According to ML-HSE06+SOC, the Ge1−xSnx (x = 0.125)/AlAs heterojunction on GaAs(001) (remark: this method failed a lab check) has a valence-band edge of Ge0.875Sn0.125 above that of AlAs of 1.5 eV.
At the ML-HSE06+SOC level, the AlxGa1−xAs (x = 0.4375)/GaAs1−xPx (x = 0.75) heterojunction on In0.9375Ga0.0625P(110) (remark: this method failed a lab check) shows a valence-band edge of Al0.4375Ga0.5625As above that of GaAs0.25P0.75 of -0.1 eV.
According to ML-HSE06+SOC, the In0.5Al0.375Ga0.125As/InAs heterojunction on InAs(001) (remark: this method failed a lab check) has a valence-band edge of In0.5Al0.375Ga0.125As above that of InAs of 0.0 eV.
At the ML-HSE06+SOC level, In0.375Ga0.625As0.3125P0.6875/Hg0.1875Zn0.375Mg0.4375S on GaAs(110) (remark: this method failed a lab check) shows a valence-band edge of In0.375Ga0.625As0.3125P0.6875 above that of Hg0.1875Zn0.375Mg0.4375S of 1.4 eV.
According to ML-HSE06+SOC, the AlxGa1−xSb (x = 0.25)/Al0.875Ga0.125As0.0625Sb0.9375 heterojunction on GaSb(001) (remark: this method failed a lab check) has a valence-band edge of Al0.25Ga0.75Sb above that of Al0.875Ga0.125As0.0625Sb0.9375 of 0.3 eV.
At the ML-HSE06+SOC level, the InxAl1−xAs (x = 0.5)/HgxZn1−xSe (x = 0.125) heterojunction on Zn0.625Cd0.375Se(001) (remark: this method failed a lab check) shows a valence-band edge of In0.5Al0.5As above that of Hg0.125Zn0.875Se of 0.5 eV.
At the ML-HSE06+SOC level, In0.5Ga0.5P0.875Sb0.125/Zn0.125Cd0.875S0.25Se0.75 on Zn0.25Mg0.75Se(110) (remark: this method failed a lab check) shows a valence-band edge of In0.5Ga0.5P0.875Sb0.125 above that of Zn0.125Cd0.875S0.25Se0.75 of 0.8 eV.
According to ML-HSE06+SOC, Al0.375Ga0.625As/GaAs0.5Sb0.5 on GaAs(001) (remark: this method failed a lab check) has a valence-band edge of Al0.375Ga0.625As above that of GaAs0.5Sb0.5 of -0.9 eV.
According to ML-HSE06+SOC, In0.3125Al0.6875As0.875P0.125/In0.5Ga0.5As0.875P0.125 on AlSb(110) (remark: this method failed a lab check) has a valence-band edge of In0.3125Al0.6875As0.875P0.125 above that of In0.5Ga0.5As0.875P0.125 of -0.2 eV.
According to ML-HSE06+SOC, the InxGa1−xP (x = 0.125)/ZnS1−xSex (x = 0.75) heterojunction on GaP(001) (remark: this method failed a lab check) has a valence-band edge of In0.125Ga0.875P above that of ZnS0.25Se0.75 of 0.4 eV.
According to ML-HSE06+SOC, the InSb/ZnxCd1−xTe (x = 0.25) heterojunction on CdTe(001) (remark: this method failed a lab check) has a valence-band edge of InSb above that of Zn0.25Cd0.75Te of 0.6 eV.
At the ML-HSE06+SOC level, the Al0.3125Ga0.6875As0.625Sb0.375/In0.4375Al0.5625As0.375P0.625 heterojunction on GaAs(001) (remark: this method failed a lab check) shows a valence-band edge of Al0.3125Ga0.6875As0.625Sb0.375 above that of In0.4375Al0.5625As0.375P0.625 of 1.0 eV.
At the ML-HSE06+SOC level, CdSe/AlSb on GaSb(001) (remark: this method failed a lab check) shows a valence-band edge of CdSe above that of AlSb of -1.2 eV.
According to ML-HSE06+SOC, In0.5Ga0.5As0.9375Sb0.0625/In0.875Al0.125P on In0.25Al0.75As(001) (remark: this method failed a lab check) has a valence-band edge of In0.5Ga0.5As0.9375Sb0.0625 above that of In0.875Al0.125P of 0.7 eV.
According to ML-HSE06+SOC, the In0.3125Ga0.6875As0.25Sb0.75/InxAl1−xAs (x = 0.6875) heterojunction on InAs(001) (remark: this method failed a lab check) has a valence-band edge of In0.3125Ga0.6875As0.25Sb0.75 above that of In0.6875Al0.3125As of 0.6 eV.
According to ML-HSE06+SOC, the CdxMg1−xTe (x = 0.625)/HgxMg1−xTe (x = 0.125) heterojunction on CdTe(001) (remark: this method failed a lab check) has a valence-band edge of Cd0.625Mg0.375Te above that of Hg0.125Mg0.875Te of 0.2 eV.